Properties predicted by machine learning for materials that may not exist (not calculations).

rhombohedral CaIn2O6Sc (R3) was studied in ML-r2SCAN, where its cohesive energy with spin-orbit coupling equals 5.19 eV/atom.